Estimates from a network trained on simulations.

When NiIn₆Se₂ (space group P4/mmm, No. 123) is calculated with ML-DFT-r2SCAN, the ε_2 at 0.75 eV excluding the intraband (Drude) term is 39.9. When Au₃Sn₆Zn₁₂Y₂Sr₁₂ (space group P6₃/mmc, No. 194) is calculated with ML-DFT-r2SCAN, the ε_2 at 0.75 eV excluding the intraband (Drude) term is 28.8. We ran ML-DFT-r2SCAN on PtRh₃La₂Ge₄ (space group P-4m2, No. 115) and found that its ε_2 at 0.75 eV excluding the intraband (Drude) term is 52. We ran ML-DFT-r2SCAN on Sn₂FePdCa (space group I-4m2, No. 119) and found that its ε_2 at 0.75 eV excluding the intraband (Drude) term is 32.7. When Ca2PdGa (space group P321) is calculated with ML-DFT-r2SCAN, the ε_2 at 0.75 eV excluding the intraband (Drude) term is 47.3. We ran ML-DFT-r2SCAN on TiCu4In (space group F-43m) and found that its ε_2 at 0.75 eV excluding the intraband (Drude) term is 35.6. We ran ML-DFT-r2SCAN on Pd₂YCaAs₂ (space group P-3m1, No. 164) and found that its ε_2 at 0.75 eV excluding the intraband (Drude) term is 12.9. We ran ML-DFT-r2SCAN on Ga₄Zn₃RhBi₂ (space group P-4m2, No. 115) and found that its ε_2 at 0.75 eV excluding the intraband (Drude) term is 69. We ran ML-DFT-r2SCAN on CuRh₄Ta₅ (space group P4/mmm, No. 123) and found that its ε_2 at 0.75 eV excluding the intraband (Drude) term is 45.5. When Pt₂Bi₆Ag (space group Pm-3m, No. 221) is calculated with ML-r2SCAN+rVV10, the ε_2 at 0.75 eV excluding the intraband (Drude) term is 64. When AgGaPt₂Mg₄ (space group R-3m, No. 166) is calculated with ML-DFT-r2SCAN, the ε_2 at 0.75 eV excluding the intraband (Drude) term is 53. We ran ML-DFT-r2SCAN on PtTi₂ (space group Immm, No. 71) and found that its ε_2 at 0.75 eV excluding the intraband (Drude) term is 42.5. When Ce3Y2Co2H15Ru3 (space group C2/m) is calculated with ML-DFT-r2SCAN, the ε_2 at 0.75 eV excluding the intraband (Drude) term is 18.9. We ran ML-DFT-r2SCAN on AuGa₄Cu (space group I4/mcm, No. 140) and found that its ε_2 at 0.75 eV excluding the intraband (Drude) term is 73. When La5Ge2Sb (space group I4/mcm) is calculated with ML-DFT-r2SCAN, the ε_2 at 0.75 eV excluding the intraband (Drude) term is 31.5. When Hf₂AsN₂ (space group R-3m, No. 166) is calculated with ML-DFT-r2SCAN, the ε_2 at 0.75 eV excluding the intraband (Drude) term is 8.3.